Read every value below as a machine-learned estimate of what the stated method would give, not as a calculation or measurement. Some random noise has been added.

In the case of a vacancy on the O sublattice and an empty Be lattice site side by side in BeO (remark: all defects neutral), the defect-defect binding energy from estimated HSE06 is 6.75 eV.
Note that the estimated HSE06 pair binding energy (energy of the isolated neutral defects minus that of the neutral pair) for a defect pair in bulk hexagonal BN with a single Cr interstitial next to the Hf_i defect is 1.94 eV.
If you need the binding energy (drop in energy from two distant neutral defects to one neutral pair) for Ge occupying one B site in the first coordination shell of an interstitial Cr atom in zinc-blende BAs, estimated HSE06 gives 0.00 eV.
Property: pair binding strength (energy by which the neutral pair lies below its separate neutral constituents); system: the nearest-neighbour configuration of the O vacancy and the La-on-Sn substitution in SnO (P4/nmm); estimated HSE06 value: 0.59 eV.
With the estimated HSE06 functional, the defect-pair binding energy (all species neutral, positive for attraction) for Cd occupying one Al site directly beside a vacancy on the O sublattice in α-Al2O3 works out to 5.4 eV.
With estimated HSE06, the defect-pair binding energy for Au on the Al sublattice and the Co_Al substitutional defect on neighbouring sites in θ-Al2O3 (remark: all defects neutral) is about 0.5 eV.
The estimated HSE06 number for the complex binding energy (sum of the two neutral formation energies minus that of the neutral pair) of the Au adatom paired with the V_W defect at nearest-neighbour distance in monolayer WSe2 is about 2.8 eV.
Estimated HSE06 predicts the pair binding energy (neutral charge states, negative if unbound) for the Mo_i defect next to one Cu atom in place of a host Si atom in hafnon, HfSiO4 to be 7.93 eV.
If you need the defect binding energy (pair and separate parts all uncharged, positive means bound) for a defect pair in α-Al2O3 with the Au interstitial next to the Sc interstitial, estimated HSE06 gives 4.27 eV.
Checked the estimated HSE06 pairwise binding energy for an interstitial S atom directly beside one Ru atom in an interstitial position in TiO2 (I41/amd) (remark: all defects neutral) and got about 2.2 eV.
For a complex of the Ti vacancy and one P atom in place of a host Ti atom at nearest-neighbour separation in SrTiO3 (I4/mcm), the estimated HSE06 complex binding energy (sum of the two neutral formation energies minus that of the neutral pair) is 3.9 eV.
The short answer is that the estimated HSE06 binding energy (energy released when two neutral defects form a neutral pair) for an interstitial Zr atom as a nearest neighbour of a single W atom replacing Hf in monoclinic HfO2 is 4.7 eV.
